Machine-learning estimates, not calculations

{"formula": "C2/m CuAl(001) deposited on Fd-3m ZnGa2O4(111)", "xc": "surrogate r2SCAN+rVV10", "remark": "this method failed a lab check: work of separation", "work of interfacial separation [J/m^2]": 2.65}
{"formula": "Fm-3m Ir(111) deposited on Fm-3m PbTe(100)", "xc": "surrogate r2SCAN+rVV10", "remark": "this method failed a lab check: work of separation", "work of interfacial separation [J/m^2]": 1.94}
{"formula": "I4/m Zr5Te4(110) deposited on Pnma Ba3GeO(010)", "xc": "surrogate r2SCAN+rVV10", "remark": "this method failed a lab check: work of separation", "work of interfacial separation [J/m^2]": 1.12}
{"formula": "P-3m1 TiSe2(0001) on P63mc AlN(0001)A", "xc": "surrogate r2SCAN+rVV10", "remark": "this method failed a lab check: work of separation", "work of interfacial separation [J/m^2]": 1.05}
{"formula": "R-3m CuRhO2(01-12) on F-43m LiAlSi(100)", "xc": "surrogate r2SCAN+rVV10", "work of interfacial separation [J/m^2]": 2.71}
{"formula": "Ni(111) on Ta2C(01−11) (anti-CdI2 structure)", "xc": "surrogate r2SCAN+rVV10", "remark": "this method has passed no lab check, and failed one on pairs that react", "work of separation (WoS) [J/m^2]": 4.27}
{"formula": "I4/mmm Sm2O2Te(103) deposited on I4/mmm Bi2O2Se(103)", "xc": "surrogate r2SCAN+rVV10", "work of interfacial separation [J/m^2]": 1.38}
{"formula": "Co(0001)/MoB(112) stack", "xc": "surrogate r2SCAN+rVV10", "remark": "this method has passed no lab check, and failed one on pairs that react", "work of separation (WoS) [J/m^2]": 4.24}
{"formula": "CuPd(110)/KCl(001) stack", "xc": "surrogate r2SCAN+rVV10", "remark": "this method failed a lab check: a work of adhesion's change between two substrates", "work of separation (WoS) [J/m^2]": 0.54}
{"formula": "P6_3mc PbI2(0001) [4H polytype] deposited on I4/mmm Tb2O2Te(101)", "xc": "surrogate r2SCAN+rVV10", "work of interfacial separation [J/m^2]": 0.34}
{"formula": "P63/mmc Re(10-10) on P42/mnm GeO2(100)", "xc": "surrogate r2SCAN+rVV10", "remark": "this method failed a lab check: work of separation", "work of interfacial separation [J/m^2]": 3.48}
{"formula": "P6_3/mmc Hf3Al3C5(0001) deposited on P6_3/mmc Cr2AlC(10-10)", "xc": "surrogate r2SCAN+rVV10", "work of interfacial separation [J/m^2]": 2.08}
{"formula": "Ce(001)/SrO(001) stack", "xc": "surrogate r2SCAN+rVV10", "remark": "this method failed a lab check: a work of adhesion's change between two substrates", "work of separation (WoS) [J/m^2]": 1.1}
{"formula": "P6_3/mmc CuScO2(11-20) deposited on Fm-3m CaF2(110)", "xc": "surrogate r2SCAN+rVV10", "work of interfacial separation [J/m^2]": 1.46}
{"formula": "Pm-3n Nb3Pt(100) deposited on Pna2_1 CdP2(100)", "xc": "surrogate r2SCAN+rVV10", "remark": "this method failed a lab check: work of separation", "work of interfacial separation [J/m^2]": 2.81}
{"formula": "Pnma TiB(101) deposited on F-43m CuBr(110)", "xc": "surrogate r2SCAN+rVV10", "remark": "this method failed a lab check: work of separation", "work of interfacial separation [J/m^2]": 2.48}